Crystal, Space group, Functional, "Average lattice thermal conductivity κL at 300 K without isotope scattering (Boltzmann transport equation, r2SCAN) [W/(m K)]"
Ba2Sr3Cu12Ag8S15, C2, ML-r²SCAN+rVV10, 0.5